Learned estimates of DFT results.

We ran ML-DFT (r2SCAN) on Ga8BiSb7 in P43212 and found that its specific isochoric heat capacity c_v at T = 298 K is 0.236 J/(g K).
We ran ML-r2SCAN+rVV10 on Ti(NH₃)F₄ in R3̄m and found that its specific isochoric heat capacity c_v at T = 298 K is 1.00 J/(g K).
When KTl₆In₇S₁₄ in R3̄ is calculated with ML-r2SCAN+rVV10, the specific isochoric heat capacity c_v at T = 298 K is 0.261 J/(g K).
We ran ML-DFT (r2SCAN) on Ag₂CuAsS₄ in I4̄ and found that its specific isochoric heat capacity c_v at T = 298 K is 0.382 J/(g K).